Estimates, from a fitted model

compound | ML-estimated band gap [eV]
BiO6SeY | 3.55
GaBi4SbS9 | 1.29
Ba3O9P2Sr | 6.52
Li0.35Na6.65Co2O6 | 0.80
AgDySe2 | 1.76
Ba4Hg3As3BrO5 | 1.76
AlBr3O9 | 5.26
K2MnSnTe4 | 1.16
FeLiO7V2 | 1.75
C2221 K2LiAs | 1.20
Fe3NO5 | 1.96
AgAlMg2Se4 | 2.87
Tm1.4Nd0.6MnS4 | 1.80
Al3S6Yb | 2.24
BaBiRbSe3 | 1.29
KGeP | 1.27
SrV1.8P0.2O6 | 2.69
Rb2Ge0.2Sn0.8Au2S4 | 2.75
Cs3Bi0.95Sb1.05Br9 | 2.38
Ag1.72Mn1.03Ba0.13Sn0.99Se4 | 1.26
BiInSe9Y4 | 1.29
Co3K2O14Zr5 | 2.80
cubic MgO4W2 (Fd-3m) | 1.48
TeSb2H18C6Cl4 | 3.03
Hf0.97Ag0.03S2 | 2.00
C4H19K19Hg7N4S19 | 2.71
Ba0.6Sr0.4ZrO3 | 5.06
AlIn4O9Sb | 3.57
RbMg0.15Zn1.85BCl2O3 | 6.33
CaTe0.03Se0.97 | 4.05
rhombohedral TlBi0.92Sb0.08S2 (R-3m) | 0.62
Na2CdSn2S6 | 2.61